Values estimated by a neural network for materials that may not exist (not calculations):

Compound	Space group	Case	Method	Energy cost of swapping two nearby atoms [eV]
Ho2AgIn3	P3m1, No. 156	interchange of one In atom and one Ag atom, charge: 0	ML-r²SCAN	0.55
Mo2Al	I4/mcm	Al and Mo on each other's sites, charge: 0	ML-r²SCAN	1.66
Pr4O5Te	P-3m1, No. 164	interchange of one Te atom and one Pr atom, charge: 0	ML-r²SCAN	7.19
Co3Si	Fm-3m, No. 225	interchange of one Co atom and one Si atom, charge: 0	ML-r²SCAN	0.65